Surrogate-model predictions

surrogate hybrid DFT (HSE06) gives Fe on Ge's site next to Li on Ge's site in α-quartz GeO2 [P3121] a binding energy of the complex (Fe_Ge× + Li_Ge× → (Fe_Ge–Li_Ge)×, positive = bound) of 1.64 eV.
ML-hybrid DFT (HSE06) predicts that the complex formed by a vacancy on the nitrogen sublattice and nickel at an interstitial site in aluminum nitride (remark: shallow levels aren't counted) has a trap level Et − Ev (+1/0) of 3.8 eV.
ML-predicted hybrid DFT (HSE06) gives the complex formed by chlorine at an interstitial site and nitrogen at an interstitial site in CuAu-I ordered InGaAs2 (alloy with ordered site occupancy) a binding energy of the complex (neutral defects, positive = bound) of 1.21 eV.
estimated hybrid DFT (HSE06) predicts that the complex formed by lanthanum replacing zirconium and iron at an interstitial site in monoclinic HZO [Pc, No. 7] (alloy with ordered site occupancy) (remark: shallow levels aren't counted) has a trap level Et − Ev (0/-1) of 3.79 eV.
estimated hybrid DFT (HSE06) gives the complex formed by boron replacing hafnium and a vacancy on the hafnium sublattice in monoclinic hafnia (remark: shallow levels aren't counted) a trap level Et − Ev (-3/-5) of 2.39 eV.
ML-predicted hybrid DFT (HSE06) gives the complex formed by nitrogen replacing arsenic and carbon at an interstitial site in gallium arsenide a binding energy of the complex (neutral defects, positive = bound) of 1.25 eV.
estimated hybrid DFT (HSE06) gives Fe on Sn's site next to S on O's site in rutile SnO2 [P42/mnm] a binding energy of the complex (Fe_Sn× + S_O•• → (Fe_Sn–S_O)••, positive = bound) of 0.79 eV.
ML-hybrid DFT (HSE06) gives the complex formed by a substitutional selenium impurity and a substitutional silicon impurity in germanium (remark: shallow levels aren't counted) a trap level Et − Ev (+2/+1) of 0.7 eV.
surrogate DFT (r2SCAN) gives Sr migration by the vacancy mechanism in ZnS [F-43m] (zinc-blende, on Zn's site, paired with a vacancy of Zn, charge -2) a migration barrier of 1.87 eV.
surrogate DFT (r2SCAN) gives interstitial iodine (I_i) diffusion in bixbyite indium(III) oxide [Ia-3, No. 206] (3+ charge state) a migration barrier of 1.57 eV.
ML-hybrid DFT (HSE06) predicts that diffusion of zinc-site copper via zinc vacancies in zinc selenide (3- charge state) has a migration barrier of 1.42 eV.
ML-predicted hybrid DFT (HSE06) predicts that the complex formed by iodine replacing oxygen and phosphorus replacing silicon in sinoite (disilicon dinitride oxide) has a binding energy of the complex (EF = Ev + Eg/2, positive = bound) of -0.18 eV.
ML-predicted hybrid DFT (HSE06) predicts that the complex formed by niobium replacing boron and oxygen replacing nitrogen in c-boron nitride has a binding energy of the complex (Nb_B× + O_N′ → (Nb_B–O_N)′, positive = bound) of 3.6 eV.
ML-predicted hybrid DFT (HSE06) gives the complex formed by hafnium replacing zinc and phosphorus replacing zinc in zinc oxide a binding energy of the complex (Hf_Zn•• + P_Zn••• → (Hf_Zn–P_Zn)•••••, positive = bound) of -2.12 eV.
estimated DFT (r2SCAN) gives interstitial iron (Fe_i) diffusion in gallium nitride (neutral charge state) a migration barrier of 0.91 eV.
ML-hybrid DFT (HSE06) predicts that the complex formed by gallium replacing titanium and silicon replacing titanium in antiferrodistortive STO has a binding energy of the complex (Ga_Ti′ + Si_Ti× → (Ga_Ti–Si_Ti)′, positive = bound) of 0 eV.
ML-predicted hybrid DFT (HSE06) predicts that the complex formed by selenium replacing carbon and tellurium replacing silicon in 4H-silicon carbide (remark: shallow levels aren't counted) has a trap level Et − Ev (+4/+2) of 0.88 eV.
ML-DFT (r2SCAN) gives interstitial platinum (Pt_i) diffusion in rhombohedral yttrium oxyfluoride [R-3m, No. 166] (2+ charge state) a migration barrier of 1.91 eV.
surrogate hybrid DFT (HSE06) gives the complex formed by beryllium replacing silicon and niobium replacing silicon in α-quartz silica [P3221, No. 154] a binding energy of the complex (p-type limit, EF = Ev, positive = bound) of 0.61 eV.
ML-DFT (r2SCAN) predicts that interstitial iron (Fe_i) diffusion in rhombohedral LAO [R-3c, No. 167] (3+ charge state) has a migration barrier of 2.04 eV.
ML-estimated DFT (r2SCAN) gives interstitial palladium (Pd_i) diffusion in wurtzite beryllium oxide [P63mc, No. 186] (2+ charge state) a migration barrier of 1.33 eV.
estimated DFT (r2SCAN) gives interstitial nickel (Ni_i) diffusion in cuprite copper(I) oxide [Pn-3m, No. 224] (2+ charge state) a migration barrier of 0.72 eV.
ML-estimated hybrid DFT (HSE06) gives the complex formed by lanthanum replacing indium and molybdenum replacing indium in indium phosphide a binding energy of the complex (La_In× + Mo_In× → (La_In–Mo_In)×, positive = bound) of 0.15 eV.
surrogate hybrid DFT (HSE06) predicts that interstitial gold (Au_i) diffusion in zincblende boron arsenide [F-43m, No. 216] (1+ charge state) has a migration barrier of 1.17 eV.